Estimated by a model fitted to DFT

cubic Pt(110)/hexagonal CuI(0001)B interface by estimated r²SCAN+rVV10 (remark: this method failed a lab check: work of separation) => work of separation per unit area 1.44 J/m2
P63/mcm Zr5Al3C(10-10) on Amm2 BaTiO3(100) by estimated r²SCAN+rVV10 (remark: this method failed a lab check: work of separation) => work of separation per unit area 2.42 J/m2
Fm-3m Co2FeAl(110) on P21/m ZrTe3(001) by estimated r²SCAN+rVV10 => work of separation per unit area 1.59 J/m2
cubic ThRh3(100)/cubic ScRh3(111) interface by estimated r²SCAN+rVV10 => work of separation per unit area 4.24 J/m2
tetragonal ZnSnAs2(101)/orthorhombic SrGa2Te4(010) interface by estimated r²SCAN+rVV10 => work of separation per unit area 0.45 J/m2
Fd-3m HfMo2(110) on I-43d Th3P4(110) by estimated r²SCAN+rVV10 (remark: this method failed a lab check: work of separation) => work of separation per unit area 3.55 J/m2
Cmcm Pd3Te2(010) on Pm-3m TiRe(100) by estimated r²SCAN+rVV10 => work of separation per unit area 3.47 J/m2
cubic Rh(111)/monoclinic V2O5(001) interface by estimated r²SCAN+rVV10 (remark: this method failed a lab check: work of separation) => work of separation per unit area 1.06 J/m2
cubic PdGa(111)/tetragonal CuAu(110) interface by estimated r²SCAN+rVV10 => work of separation per unit area 2.7 J/m2
hexagonal Ti5Si3(10-10)/tetragonal In(101) interface by estimated r²SCAN+rVV10 => work of separation per unit area 2.69 J/m2
Fm-3m Pt(111) on Cmc21 BaZnF4(110) by estimated r²SCAN+rVV10 (remark: this method failed a lab check: work of separation) => work of separation per unit area 0.63 J/m2
W(100) (Pm-3n)/cubic TlCl(110) interface by estimated r²SCAN+rVV10 (remark: this method failed a lab check: work of separation) => work of separation per unit area 1.32 J/m2
orthorhombic TaB(010)/orthorhombic Ag3PS4(100) interface by estimated r²SCAN+rVV10 (remark: this method failed a lab check: work of separation) => work of separation per unit area 3.09 J/m2
P63/mmc La(0001) on P6/mmm NbAu2(10-10) by estimated r²SCAN+rVV10 => work of separation per unit area 3.14 J/m2
cubic TiC(100)/tetragonal ZrSiSe(001) interface by estimated r²SCAN+rVV10 => work of separation per unit area 0.43 J/m2
P42/mnm RuO2(110) on Fm-3m KH(100) by estimated r²SCAN+rVV10 (remark: this method failed a lab check: work of separation) => work of separation per unit area 1.34 J/m2